Surrogate-model predictions

Q: What does ML-HSE06 give for a P_Si substitution beside magnesium replacing a carbon atom in 4H-SiC (P63mc) (remark: shallow levels aren't counted)?
A: The +2/+1 transition level relative to the CBM (downward) is 2.72 eV.

Q: What does ML-predicted HSE06 give for Be on B's site next to Y on B's site in hexagonal BN?
A: The binding energy for Be_B(-1) + Y_B(+1) → Be_B–Y_B(0) is 1.55 eV.

Task: estimate the surrogate HSE06 result for interstitially diffusing Mo in the +2 charge state in zinc-blende ZnTe.
Answer: long-range migration barrier 1.1 eV

Task: estimate the ML-HSE06 result for a complex of a rhenium atom occupying a silicon site and an extra, interstitial fluorine atom in alpha-quartz SiO2.
Answer: pair binding energy (Re_Si(0) + F_i(-1) → Re_Si–F_i(-1)) 0.68 eV

Task: estimate the surrogate HSE06 result for the As-on-Ga substitution and a single Sb atom replacing Ga side by side in 3C-GaP.
Answer: binding energy evaluated at mid-gap 0.24 eV

Q: What does estimated HSE06 give for the +1 state of diffusing Sb interstitials in zircon, ZrSiO4?
A: The migration enthalpy is 0.53 eV.

Task: estimate the ML-r2SCAN result for C_Si–V_Si pair in charge state -2 in silicon.
Answer: energy barrier for diffusion (excluding formation) 2.5 eV

Task: estimate the ML-predicted HSE06 result for As substituting for O paired with substitutional Cl on the O site at nearest-neighbour distance in rutile GeO2 (P42/mnm).
Answer: complex binding energy for total charge +1 0.3 eV

Q: What does ML-predicted HSE06 give for lithium in place of one gallium atom paired with an oxygen interstitial in β-Ga2O3 (remark: shallow levels aren't counted)?
A: The (-1/-2) level measured from the valence band maximum is 2.6 eV.

Task: estimate the ML-estimated HSE06 result for substitutional Lu on the Al site adjacent to Mg substituting for Al in wurtzite AlN (P63mc) (remark: shallow levels aren't counted).
Answer: ε(0/-1) referenced to the valence band edge 0.82 eV

Task: estimate the estimated HSE06 result for a nearest-neighbor pair of Y in place of one Hf atom and a Sn_Hf substitution in ferroelectric orthorhombic HfO2.
Answer: binding energy of the -3 complex -0.18 eV

Q: What does estimated HSE06 give for strontium on the tungsten site paired with the sulfur vacancy in 2H-WS2 (P63/mmc) (remark: shallow levels aren't counted)?
A: The ε(0/-1) measured down from the conduction band edge is 0.81 eV.

Task: estimate the estimated HSE06 result for a complex of As at an O site and Se in place of one O atom in sapphire (Al2O3) (remark: shallow levels aren't counted).
Answer: ε(+1/0) above the valence band maximum 3.2 eV

Task: estimate the ML-predicted HSE06 result for the O_As-Se_As complex in cubic GaAs.
Answer: binding energy (positive if they attract) (between neutral defects) 1.16 eV

Task: estimate the estimated r2SCAN result for N hopping via vacancies in ZrO2 (P42/nmc) (tetragonal, on O's site, paired with a vacancy of O, charge -1).
Answer: kinetic barrier to long-range diffusion 2.28 eV

Q: What does ML-predicted HSE06 give for a complex of a Ga-for-Si substitution and vanadium in an interstitial position in zinc-blende SiGe (alloy in an ordered configuration)?
A: The association energy for neutral defects (energy released on pairing) is 1.39 eV.

Q: What does ML-predicted HSE06 give for the nearest-neighbour pair of F occupying one O site and a single N interstitial in cubic Sc2O3?
A: The energy released by the reaction F_O(+1) + N_i(-3) → F_O–N_i(-2) is 2.15 eV.

Q: What does ML-predicted HSE06 give for the +2 state of mobile interstitial Ag in wurtzite ZnO?
A: The energy barrier for diffusion (excluding formation) is 0.54 eV.

Task: estimate the ML-estimated HSE06 result for a Cu atom at an interstitial site paired with an extra, interstitial Ni atom in bulk 2H-WSe2 (remark: shallow levels aren't counted).
Answer: position of the +2/+1 level above the VBM 0.36 eV

Q: What does ML-predicted HSE06 give for a complex of Zr in place of one Si atom and an O atom at an interstitial site in β-Si3N4?
A: The binding energy of the neutral pair is 0.95 eV.

Q: What does ML-HSE06 give for As on O's site next to Mg on Sn's site in α-SnO?
A: The binding energy (positive if they attract) (Fermi level at mid-gap) is 0.28 eV.

Task: estimate the estimated HSE06 result for Ni at an interstitial site in the first coordination shell of one Ba atom in place of a host Mg atom in MgO (Fm-3m).
Answer: complex binding energy with E_F at mid-gap 0.13 eV

Task: estimate the estimated HSE06 result for the C interstitial as a nearest neighbour of substitutional F on the N site in wurtzite GaN (remark: shallow levels aren't counted).
Answer: ε(+2/+1) above the valence band maximum 1.48 eV

Q: What does ML-estimated HSE06 give for a vacancy left by a missing La atom directly beside interstitial K in hexagonal La2O3 (remark: shallow levels aren't counted)?
A: The transition level above valence band (+1/0) is 0.81 eV.

Task: estimate the ML-estimated HSE06 result for a single Mg atom replacing Si and one Sr atom in place of a host Hf atom on neighbouring sites in HfSiO4 (I41/amd).
Answer: association energy for Mg_Si(-2) + Sr_Hf(-2) → Mg_Si–Sr_Hf(-4) -1.48 eV

Q: What does estimated r2SCAN give for S migration by the interstitial mechanism in LiTaO3 (R3c) (rhombohedral, charge 0)?
A: The energy barrier for diffusion (excluding formation) is 0.79 eV.

Q: What does ML-predicted r2SCAN give for Ge migration by the interstitial mechanism in AlAs (F-43m) (zinc-blende, charge 0)?
A: The rate-limiting migration barrier is 0.85 eV.

Q: What does surrogate HSE06 give for a Mg_Ga substitution next to substitutional W on the Ga sublattice in zinc-blende GaSb (F-43m) (remark: shallow levels aren't counted)?
A: The 0/-1 level relative to the VBM is 0.71 eV.

Q: What does ML-estimated HSE06 give for Li at a site normally held by In next to the C-on-In substitution in bixbyite In2O3 (Ia-3)?
A: The binding energy (attraction positive) for C_In(+1) + Li_In(-1) → C_In–Li_In(0) is 1.47 eV.